Task: estimate the ML-HSE06 result for BHf<sub>2</sub>Li<sub>2</sub>S<sub>9</sub>Y<sub>2</sub> in Cc, #9.
Answer: predicted E<sub>g</sub> 0.40 eV

Task: estimate the ML-r2SCAN+rVV10 result for the As<sub>2</sub>CdGa<sub>2</sub>Sb<sub>2</sub>Zn<sub>2</sub>(015) surface in Amm2, #38.
Answer: surface formation energy 0.65 J/m^2